Surrogate-model predictions

| Formula | Symmetry | Case | Theory | Migration barrier [eV] |
|---|---|---|---|---|
| CdTe (cadmium telluride) | - | interstitial tin diffusion, 4+ charge state | surrogate r2SCAN meta-GGA | 1.32 |
| ordered crystalline IGZO | - | interstitial phosphorus diffusion, 1+ charge state | ML-predicted r2SCAN meta-GGA | 1.15 |
| In2O3 | Ia-3 | Sb migration by the vacancy mechanism, bixbyite, on In's site, paired with a vacancy of In, charge -1 | ML-r2SCAN meta-GGA | 2.93 |
| Ge | Fd-3m | Ag migration by the vacancy mechanism, diamond-cubic, on Ge's site, paired with a vacancy of Ge, charge +1 | ML-HSE06 hybrid DFT | 1.03 |
| GaAs (gallium arsenide) | - | gallium-vacancy-assisted migration of gallium-site sodium, 5- charge state | ML-r2SCAN meta-GGA | 2.16 |
| ZnO | P63mc | Au migration by the interstitial mechanism, wurtzite, charge -1 | ML-r2SCAN meta-GGA | 0.86 |
| HfO2 | Pca21 | I migration by the vacancy mechanism, polar orthorhombic, on O's site, paired with a vacancy of O, charge +3 | ML-estimated HSE06 hybrid DFT | 2.16 |
| fluorite-type calcium fluoride | - | interstitial silicon diffusion, neutral charge state | surrogate HSE06 hybrid DFT | 0.89 |
| zinc blende ZnS | - | interstitial ruthenium diffusion, 2+ charge state | ML-r2SCAN meta-GGA | 1.25 |
| ordered zinc blende InGaAs2 | - | interstitial zinc diffusion, neutral charge state | surrogate HSE06 hybrid DFT | 0.6 |
| 3C-silicon carbide | - | interstitial copper diffusion, neutral charge state | surrogate r2SCAN meta-GGA | 1.43 |
| anatase titanium dioxide | - | oxygen-vacancy-assisted migration of oxygen-site fluorine, 3+ charge state | ML-estimated HSE06 hybrid DFT | 1.28 |